Crystal; Space group; Functional; Imaginary part of the interband dielectric function at 3 eV
AlZn4CuRu2; C2; ML-DFT (r2SCAN); 13
In2SrNi; Fm-3m; ML-DFT (r2SCAN); 10
Pd3Ca2Ge4Si; P-4m2; ML-DFT (r2SCAN); 11
TaTi9AlZn; P3121; ML-DFT (r2SCAN); 16
YAu3Ag3; P21/m; ML-DFT (r2SCAN); 7.3
Co14WZr; Cmmm; ML-DFT (r2SCAN); 21
In3BaB2; C2/m; ML-DFT (r2SCAN); 13
In2CrTe4; P-3m1; ML-DFT (r2SCAN); 9
Au5Ca2Si4; Fmmm; ML-DFT (r2SCAN); 11
Ti3Ag; R32; ML-DFT (r2SCAN); 12
CsY10Si2Pd2Se10; Immm; ML-DFT (r2SCAN); 5.6
ZrCa2AsSn; Cmcm; ML-DFT (r2SCAN); 11